Surrogate-model predictions

o-HfO2 (space group Pca21), indium atom occupying a hafnium site next to a N_O substitution | surrogate HSE06 (remark: shallow levels aren't counted) | thermodynamic charge transition level (0/-1) from the valence band: 2.12 eV
monoclinic ZrO2 (space group P21/c), Y on Zr's site next to interstitial Be | ML-HSE06 (remark: shallow levels aren't counted) | +1/-1 charge-state transition energy above the VBM: 4.48 eV
4H-SiC, B on C's site next to interstitial Fe | surrogate HSE06 (remark: shallow levels aren't counted) | transition level above valence band (+1/0): 1.23 eV
alpha-Al2O3, B on Al's site next to P on O's site | estimated HSE06 (remark: shallow levels aren't counted) | transition level above valence band (-1/-3): 7.78 eV
α-quartz SiO2, C on O's site next to interstitial O | ML-predicted HSE06 (remark: shallow levels aren't counted) | -2/-4 level, VBM-referenced: 7.21 eV
wurtzite AlN, Y on Al's site next to Zn on Al's site | ML-HSE06 (remark: shallow levels aren't counted) | ε(0/-1) referenced to the valence band edge: 1.02 eV
Hf0.5Zr0.5O2 in hafnia's polar orthorhombic form, with Hf and Zr in alternate (001) planes, vacancy of O next to interstitial Be | ML-predicted HSE06 (remark: shallow levels aren't counted) | +2/0 thermodynamic level (from VBM): 4.45 eV
hafnon, HfSiO4, nearest-neighbour configuration of a vacancy on the Hf sublattice and the Y-on-Hf substitution | estimated HSE06 (remark: shallow levels aren't counted) | transition level above valence band (-1/-3): 2.02 eV